Estimated by a model fitted to DFT

Formula	Symmetry	Case	Functional	Remark	Result
monoclinic HfO2	-	extra, interstitial Li atom beside a Co interstitial	estimated HSE06	shallow levels aren't counted	location of ε(+2/+1) above the valence band edge 3.88 eV
β-Ga2O3	-	nearest-neighbor pair of a vacancy on the Ga site and Mo in place of one Ga atom	surrogate HSE06	shallow levels aren't counted	location of ε(-1/-2) above the valence band edge 2.91 eV
zinc-blende CdTe	-	V_Te-Li_i complex	ML-predicted HSE06	shallow levels aren't counted	transition level above valence band (+3/+1) 0.67 eV
zinc-blende GaAs	-	Si on As's site next to interstitial N	surrogate HSE06	shallow levels aren't counted	-1/-2 level, VBM-referenced 1.22 eV
wurtzite AlN	P63mc	C on N's site next to Mo on Al's site	estimated HSE06	shallow levels aren't counted	transition level above valence band (-1/-2) 5.43 eV
wurtzite GaN	-	interstitial O atom and substitutional As on the N site side by side	ML-predicted HSE06	shallow levels aren't counted	+2/+1 level, VBM-referenced 0.79 eV
diamond cubic Si	-	Na on the Si site beside N in place of one Si atom	ML-predicted HSE06	shallow levels aren't counted	0/-1 thermodynamic level (from VBM) 0.93 eV
4H-SiC	P63mc	Mg_Si-N_Si pair	ML-HSE06	shallow levels aren't counted	-1/-2 thermodynamic level (from VBM) 2.96 eV